Compound & Space group & Functional & ħω_p,min [eV] \\
\hline
GaNiSb & Pmn21 & ML-r2SCAN & 3.74 \\
Pt3Zr2Si4 & Cmce & ML-r2SCAN & 2.02 \\
Au5InCaSr3 & R-3c & ML-r2SCAN & 3.33 \\
Y5Hf3Te8 & P3m1 & ML-r2SCAN+rVV10 & 1.67 \\
LaPtTi & Imm2 & ML-r2SCAN & 2.42 \\
CuIrZr2 & P21/m & ML-r2SCAN & 2.71 \\
Cu3Au2Zn7 & R-3m & ML-r2SCAN & 6.49 \\
Pd5BaAs3 & Cmcm & ML-r2SCAN & 2.09 \\
WTi2P2 & P4/mbm & ML-r2SCAN & 4.42 \\
MgHfB4 & Immm & ML-r2SCAN & 3.89 \\
SrZr2Pd3 & Cmmm & ML-r2SCAN & 2.83 \\
TiLa12N7 & R-3 & ML-r2SCAN & 1.47 \\